These calculated values have been blurred a little, so none is exact

We ran approximate HSE06 on the Ge_Si–V_Si pair in β-silicon nitride in P63/m (remark: Ge_Si–v_Si can rearrange into a lower defect) and found that its (0/-) acceptor level above the valence band is 0.95 eV. When the Ca_Hf–Ti_Hf pair in baddeleyite-type hafnia is calculated with approximate HSE06, the complex binding energy for Ca_Hf^2- + Ti_Hf^- → (Ca_Hf-Ti_Hf)^3- (isolated defects minus complex) is -0.72 eV. When the N_O–Na_i pair in α-quartz silica is calculated with approximate HSE06, the complex binding energy for Fermi energy at mid-gap (isolated defects minus complex) is 1.48 eV. When Fe_i diffusion in wurtzite zinc oxide (3+ charge state, unpaired electrons: 5) is calculated with approximate r²SCAN (remark: In r2SCAN a form with the displaced host atom further from the guest, or the host further rearranged, lies up to 0.3 eV below the lowest compact form), the Em in the (0 0 1) plane is 1.47 eV. When the B_Si–Ge_Si pair in 4H-silicon carbide in P63mc is calculated with approximate HSE06, the complex binding energy for B_Si^0 + Ge_Si^0 → (B_Si-Ge_Si)^0 (isolated defects minus complex) is 0.42 eV. When the Ga_Si–V_Si pair in c-silicon is calculated with approximate HSE06, the (+/0) donor level above the valence band is 0.29 eV. We ran approximate HSE06 on the S_N–Si_Ga pair in wurtzite gallium nitride in P63mc and found that its complex binding energy for neutral pair from neutral constituents (isolated defects minus complex) is -0.88 eV. We ran approximate HSE06 on Na on Cu's site next to a vacancy of Cu in Cu2O in Pn-3m and found that its complex binding energy for Na_Cu^0 + V_Cu^- → (Na_Cu-V_Cu)^- (isolated defects minus complex) is 0.8 eV. We ran approximate HSE06 on the O_N–V_B pair in h-boron nitride and found that its (-/2-) double acceptor level above the valence band is 3.85 eV. When As_i diffusion in zinc-blende cadmium telluride (1+ charge state) is calculated with approximate HSE06, the Em (3D) is 0.24 eV. We ran approximate r²SCAN on C_i diffusion in α-quartz germania (neutral charge state) and found that its ΔEm ([0 0 1] direction) is 2.41 eV. We ran approximate HSE06 on Sr on La's site next to a vacancy of O in rhombohedral LaAlO3 in R-3c and found that its complex binding energy for Sr_La^- + V_O^2+ → (Sr_La-V_O)^+ (isolated defects minus complex) is 0.33 eV.